Compound & Symmetry & Case & Theory & Remark & Result \\
\hline
Ru$_{2}$Lu$_{2}$O$_{7}$ & Fd$\bar{3}$m, cubic & vacancy-mediated O self-diffusion, ion charge: -2, path: the easiest & ML-r2SCAN on a learned potential's paths & - & activation energy for migration 0.69 eV \\
ScN(100) (Fm$\bar{3}$m) with a NbAs(101) (I4$_{1}$md) overlayer & - & - & ML-r2SCAN+rVV10 with HSE06 band edges & this method failed a lab check & n-type SBH 0.01 eV \\
V$_{2}$C/ZnS(001) metal-semiconductor junction & - & - & ML-r2SCAN with HSE06 band edges & this method failed a lab check & n-type SBH 1.01 eV \\
cubic double perovskite NbYBa$_{2}$O$_{6}$ & - & - & ML-DFT-LDA & - & G-modulus 87 GPa \\
junction between β-(Al$_{0.375}$Ga$_{0.625}$)$_{2}$O$_{3}$ and β-ScGaO$_{3}$, strained to β-Ga$_{2}$O$_{3}$ ($\bar{2}$01) & - & - & an ML model of a dielectric-dependent hybrid + SOC & this method failed a lab check & barrier height for holes going from the first layer to the second layer -0.08 eV \\
MnTi$_{4}$Te$_{2}$Se$_{6}$ & F222, orthorhombic & - & ML-r2SCAN meta-GGA & - & ΔH$_{f}$ -1.12 eV/atom \\
Ti$_{4}$CaSr$_{3}$O$_{12}$ & Pm, monoclinic & (10$\bar{1}$)-oriented surface, from the bulk band edges & ML-r2SCAN meta-GGA & - & IP 6.29 eV \\
ReP$_{4}$ & Pbca, orthorhombic & - & ML-r2SCAN meta-GGA & - & bulk modulus B 166 GPa \\
BiSnSbO6 & P-31c & C on Sb's site & ML-HSE06 hybrid DFT & further charges may be stable & acceptor ionization energy (0/−1) 0.46 eV \\
amorphous Ge$_{41}$B$_{9}$Se$_{50}$ & - & - & ML-r2SCAN meta-GGA & a learned potential made the glass & static relative permittivity 17.2 \\
In0.3125Ga0.6875As0.3125Sb0.6875/In0.3125Al0.6875As on GaSb(110) & - & - & ML-HSE06 + SOC & this method failed a lab check & barrier height for electrons going from the first layer to the second layer 0.09 eV \\
GaY$_{3}$Te$_{2}$F$_{8}$ & I$\bar{4}$3d, cubic & (100)-oriented surface, from the bulk band edges & ML-r2SCAN meta-GGA & - & IP 5.38 eV \\